Neural-network predictions for possibly hypothetical materials (not first-principles results).

ML-r2SCAN run on monoclinic Ru₂GeB [P2₁/c] finished: elastic stiffness C13 = 171 GPa
ML-r2SCAN run on monoclinic SrCuAg₄F₈ [Pc] finished: elastic stiffness C13 = 58 GPa